{"compound": "(001) CdGaGeI surface", "space_group": "Pmma", "method": "ML-r2SCAN+rVV10", "VBM depth below vacuum [eV]": 4.89}
{"compound": "amorphous CoTaP (atomic ratio Co:Ta:P = 70:21:9)", "method": "ML-r²SCAN", "remark": "a learned potential made the glass", "volumetric mass density [g/cm^3]": 11.21}
{"compound": "interface of In0.1875Al0.6875Ga0.125N with Al0.375Ga0.625N on GaN(0001)", "method": "ML-HSE06 + SOC", "remark": "this method failed a lab check", "conduction band offset (Al0.375Ga0.625N relative to In0.1875Al0.6875Ga0.125N) [eV]": 0.21}
{"compound": "Fe2CuRh3", "space_group": "P3", "method": "ML-r²SCAN", "ω_p [eV]": 4.05}
{"compound": "monolayer SnSe on PdTe2", "method": "ML-r2SCAN+rVV10", "unrelaxed work of adhesion [J/m^2]": 0.43}
{"compound": "O in Ag at 600 K", "method": "ML-r²SCAN", "free energy of grain boundary segregation [eV]": -0.36}
{"compound": "Fe2IrAl3", "space_group": "P4/mmm", "method": "ML-r²SCAN", "modulus of elasticity in shear [GPa]": 103}
{"compound": "Y6AgAl", "space_group": "I4/mmm", "method": "ML-r²SCAN", "ω_p [eV]": 2.02}
{"compound": "Al(001)/LaAlO3(10−14)", "method": "ML-r2SCAN+rVV10 with HSE06 band edges", "electron Schottky barrier [eV]": 1.03}
{"compound": "Sc4ZrO2N4", "space_group": "C2/m", "method": "ML-HSE06", "estimated energy band gap [eV]": 1.83}
{"compound": "Cs2AcBS4", "space_group": "Immm", "method": "ML-r²SCAN", "modulus of elasticity in shear [GPa]": 11.0}
{"compound": "amorphous Si–Al–B–O (14.8 at.% Si, 12.6 at.% Al, 9.6 at.% B and 63 at.% O)", "method": "ML-r2SCAN+rVV10", "remark": "a learned potential made the glass", "formation energy relative to the pure elements [eV per atom]": -2.90}
{"compound": "amorphous Ti–Hf–Si–O (15.3 at.% Ti, 11 at.% Hf, 7 at.% Si and 66.7 at.% O)", "method": "ML-r2SCAN+rVV10", "remark": "a learned potential made the glass", "volumetric mass density [g/cm^3]": 5.39}
{"compound": "(21-31) Ti2Ag10Ge3Te5O30 surface", "space_group": "R3", "system": "from the bulk band edges", "method": "ML-HSE06", "VBM depth below vacuum [eV]": 6.86}
{"compound": "ZrZn in contact with Ge(111)", "method": "ML-r2SCAN with HSE06 band edges", "remark": "this method failed a lab check", "electron Schottky barrier [eV]": 0.48}
{"compound": "Sc3In4Bi9Se4S12", "space_group": "P1", "method": "ML-HSE06", "estimated energy band gap [eV]": 0.37}